Estimated by a model fitted to DFT

Q: What does surrogate HSE06 give for the P_Sb-Te_Sb pair in zinc-blende GaSb?
A: The binding energy evaluated at mid-gap is 0.05 eV.

Q: What does estimated HSE06 give for a complex of S in place of one Si atom and Sc in place of one Si atom in 4H-SiC?
A: The binding energy with pair and constituents neutral is 2.69 eV.